Machine-learning estimates, not calculations

rhombohedral LaAlO3 (R-3c), Ag on La's site next to interstitial N
functional: ML-predicted HSE06
remark: shallow levels aren't counted
ε(-1/-2) − E_V: 2.79 eV

diamond cubic Si (Fd-3m), 1NN complex of Ga on the Si sublattice with the Cr-on-Si substitution
functional: ML-predicted HSE06
remark: shallow levels aren't counted
energy of the 0/-1 transition above the valence band top: 1.06 eV

monoclinic ZrO2, C_O-Mn_i pair
functional: ML-predicted HSE06
remark: shallow levels aren't counted
transition level above valence band (-2/-3): 5.07 eV

α-Al2O3 (R-3c), interstitial C atom adjacent to Zr at a site normally held by Al
functional: estimated HSE06
remark: shallow levels aren't counted
position of the +1/0 level above the VBM: 4.34 eV

zinc-blende BN, nearest-neighbor pair of a boron interstitial and a Mn_B substitution
functional: ML-HSE06
remark: shallow levels aren't counted
transition level above valence band (+2/+1): 0.64 eV

wurtzite GaN (P63mc), vacancy of N next to interstitial Na
functional: surrogate HSE06
remark: shallow levels aren't counted
ε(+2/+1) referenced to the valence band edge: 2.4 eV

monoclinic HfO2, one Be atom in place of a host Hf atom as a nearest neighbour of Ag at a site normally held by Hf
functional: ML-estimated HSE06
remark: shallow levels aren't counted
-1/-2 charge-state transition energy above the VBM: 1.65 eV

4H-SiC (P63mc), Ti-on-Si substitution and interstitial Mn side by side
functional: estimated HSE06
remark: shallow levels aren't counted
transition level above valence band (+2/+1): 1.01 eV

bixbyite In2O3, strontium in place of one indium atom beside aluminum replacing an indium atom
functional: ML-predicted HSE06
remark: shallow levels aren't counted
ε(+1/0) above the valence band maximum: 0.51 eV

crystalline InGaZnO4, with Ga and Zn ordered in rows, Ge on Zn's site next to P on Zn's site
functional: surrogate HSE06
remark: shallow levels aren't counted
(+3/+2) level measured from the valence band maximum: 2.9 eV

hexagonal lanthanum oxide, complex of Hf replacing La and the vanadium interstitial
functional: ML-estimated HSE
remark: shallow levels aren't counted
transition level ε(2+/+) measured from the VBM: 4 eV

wurtzite AlN (P63mc), Ag on Al's site next to interstitial H
functional: surrogate HSE06
remark: shallow levels aren't counted
ε(+1/0) − E_V: 0.49 eV

quartz-type GeO2, complex of an Al atom occupying a Ge site and S replacing an O atom
functional: ML-estimated HSE06
remark: shallow levels aren't counted
position of the 0/-1 level above the VBM: 2.87 eV

diamond-cubic Ge (Fd-3m), interstitial N next to interstitial vanadium (V, which isn't a vacancy)
functional: ML-estimated hybrid DFT (HSE06)
remark: shallow levels aren't counted
transition level above valence band (+1/0): 0.36 eV

zinc-blende ZnS, P on the Zn sublattice directly beside one H atom in an interstitial position
functional: ML-predicted HSE06
remark: shallow levels aren't counted
transition level for 0/-1 relative to the VBM: 3.05 eV

2H-MoS2, nearest-neighbour pair of the K_Mo substitutional defect and the H_i defect
functional: ML-HSE06
remark: shallow levels aren't counted
location of ε(0/-1) above the valence band edge: 0.45 eV

α-quartz SiO2, Sc_Si-Sn_Si pair
functional: ML-predicted HSE06
remark: shallow levels aren't counted
0/-1 charge-state transition energy above the VBM: 1.71 eV

wurtzite BeO, complex of F substituting for O and an extra, interstitial Li atom
functional: ML-estimated HSE06
remark: shallow levels aren't counted
(+2/0) level measured from the valence band maximum: 6.33 eV

C (Fd-3m), extra F atom between lattice sites and an extra C atom between lattice sites on neighbouring sites
functional: ML-HSE06
remark: shallow levels aren't counted
position of the +1/0 level above the VBM: 0.2 eV

zinc-blende GaAs (F-43m), Re on Ga's site next to Ta on Ga's site
functional: estimated HSE06
remark: shallow levels aren't counted
(0/-1) level measured from the valence band maximum: 1.28 eV

rock-salt MgO, single Ga atom replacing Mg next to substitutional Ag on the Mg site
functional: surrogate HSE06
remark: shallow levels aren't counted
thermodynamic charge transition level (+2/+1) from the valence band: 0.36 eV

zincite (ZnO), Sn substituting for Zn paired with a Fe atom at an interstitial site
functional: ML-estimated HSE06
remark: shallow levels aren't counted
energy of the +1/0 transition above the valence band top: 2.36 eV

zinc-blende BAs, Se_As-Si_B pair
functional: surrogate HSE06
remark: shallow levels aren't counted
transition level above valence band (+2/0): 1.01 eV

cubic Sc2O3 (Ia-3), iron atom at an interstitial site beside a Zr_Sc substitution
functional: surrogate HSE06
remark: shallow levels aren't counted
(0/-1) level measured from the valence band maximum: 5.01 eV

sinoite (Si2N2O), Cl on N's site next to Se on O's site
functional: surrogate HSE06
remark: shallow levels aren't counted
energy of the 0/-2 transition above the valence band top: 5.65 eV

CaF2 (Fm-3m), Be on Ca's site next to O on F's site
functional: ML-estimated HSE06
remark: shallow levels aren't counted
transition level above valence band (+3/+2): 0.56 eV

Hf0.5Zr0.5O2 in hafnia's polar orthorhombic form, with Hf and Zr in alternate (001) planes, As on O's site next to Mg on Zr's site
functional: ML-HSE06
remark: shallow levels aren't counted
ε(-1/-3) − E_V: 3.12 eV

zinc-blende GaSb, interstitial Na next to interstitial Na
functional: surrogate HSE06
remark: shallow levels aren't counted
thermodynamic charge transition level (+2/0) from the valence band: 0.66 eV

β-Ga2O3, Hf on the Ga sublattice adjacent to Re at a site normally held by Ga
functional: ML-predicted HSE06
remark: shallow levels aren't counted
transition level above valence band (+3/+2): 2.13 eV

fluorite CeO2, Zn_Ce substitutional defect and an interstitial Mn atom on neighbouring sites
functional: ML-HSE06
remark: shallow levels aren't counted
location of ε(+3/+2) above the valence band edge: 1.1 eV

anatase TiO2, Nb at a Ti site beside C at an O site
functional: ML-HSE06
remark: shallow levels aren't counted
ε(+3/+2) above the valence band maximum: 2.99 eV

ZrSiO4 (I41/amd), interstitial Cl beside Mg on the Si site
functional: ML-HSE06
remark: shallow levels aren't counted
ε(+3/+2) − E_V: 0.13 eV